Machine-learning estimates, not calculations

Calculations on Pm-3m ThRh3(110) on P4/nmm ThOS(001) with ML-r2SCAN+rVV10 (remark: this method failed a lab check: work of separation) yield a work of separation of 2.23 J/m².
Calculations on Pm-3m NiAl(110) on R-3m PtCoO2(0001) with ML-r2SCAN+rVV10 yield a work of separation of 5.62 J/m².
Calculations on magnesium diboride (10-11)/potassium zinc fluoride (100) with ML-r2SCAN+rVV10 (remark: this method failed a lab check: work of separation) yield a work of separation of 1.43 J/m².
Calculations on yttrium sesquicarbide (100)/Co2AlSi2(01-11) with ML-r2SCAN+rVV10 yield a work of separation of 2.33 J/m².
Calculations on lanthanum monosulfide (100)/ditantalum boride (001) with ML-r2SCAN+rVV10 yield a work of separation of 2.06 J/m².
Calculations on Pt2B(10-10)/SrAu2O4(110) with ML-r2SCAN+rVV10 (remark: this method failed a lab check: work of separation) yield a work of separation of 3.05 J/m².
Calculations on hexagonal carbon(0001)/SrAgP(0001) with ML-r2SCAN+rVV10 (remark: this method failed a lab check: work of separation) yield a work of separation of 0.77 J/m².
Calculations on Fm-3m VN(100) on Pm-3m ZrRh3(111) with ML-r2SCAN+rVV10 yield a work of separation of 2.64 J/m².
With ML-r2SCAN+rVV10, we obtain for BaMg2Sb2(0001)/strontium sulfide (100) a work of separation of 0.78 J/m².
Calculations on a cadmium(0001)/sodium fluoride (110) (rock salt structure) stack with ML-r2SCAN+rVV10 (remark: this method failed a lab check: a work of adhesion's change between two substrates) yield a work of separation of 0.45 J/m².
Calculations on zinc(0001)/lead chloride (101) with ML-r2SCAN+rVV10 (remark: this method failed a lab check: work of separation) yield a work of separation of 0.39 J/m².
Calculations on tantalum phosphide (001)/palladium monosilicide (101) with ML-r2SCAN+rVV10 yield a work of separation of 4.02 J/m².
With ML-r2SCAN+rVV10, we obtain for ytterbium disilicide (10-11)/YNiSb(110) (remark: this method failed a lab check: work of separation) a work of separation of 1.78 J/m².
Calculations on bcc tungsten(111)/Ag3Sn(100) with ML-r2SCAN+rVV10 yield a work of separation of 3.07 J/m².
With ML-r2SCAN+rVV10, we obtain for P-62m Pd2Si(10-10) on P63/mmc InGaO3(10-12) (remark: this method failed a lab check: work of separation) a work of separation of 2.46 J/m².
Calculations on TbMg(100)/Ta2Te3(20-1) with ML-r2SCAN+rVV10 yield a work of separation of 1.88 J/m².
With ML-r2SCAN+rVV10, we obtain for Pnma SrNbO3(100) on Pnma SrZrO3(001) (remark: this method failed a lab check: work of separation) a work of separation of 2.88 J/m².
With ML-r2SCAN+rVV10, we obtain for nickel nitride (0001)/Ti2GaN(0001) a work of separation of 5.99 J/m².
With ML-r2SCAN+rVV10, we obtain for pentatitanium trisilicide (10-11)/YGe(010) a work of separation of 2.52 J/m².
With ML-r2SCAN+rVV10, we obtain for I4/m Ta4N5(100) on Pnma Pt2Ge3(100) a work of separation of 2.33 J/m².
With ML-r2SCAN+rVV10, we obtain for cubic zirconia(111)/SmSI(0001) a work of separation of 0.18 J/m².
Calculations on Fm-3m ThP(100) on Fd-3m Ge(111) with ML-r2SCAN+rVV10 (remark: this method failed a lab check: work of separation) yield a work of separation of 1.51 J/m².
With ML-r2SCAN+rVV10, we obtain for titanium trialuminide (112)/lanthanum gallate (001) (remark: this method failed a lab check: work of separation) a work of separation of 1.64 J/m².
Calculations on I4/mmm In(001) on Fd-3m ScNi2(110) with ML-r2SCAN+rVV10 yield a work of separation of 2.91 J/m².